Meanwhile, the ML-estimated optical dielectric constant of BaEu2B2O7 is 3.63.